Estimated by a model fitted to DFT

Compound & Functional & Remark & Work of separation [J/m²] \\
\hline
Pmc21 ScAlN2(110) [wurtzite (10-10)] on R-3m RbNdS2(10-11) & ML-r²SCAN+rVV10 & - & 0.76 \\
Cd (0001) on top of Si-terminated caesium chloride-type RuSi (111) & ML-r²SCAN+rVV10 & this method has passed no lab check, and failed one on pairs that react & 1.41 \\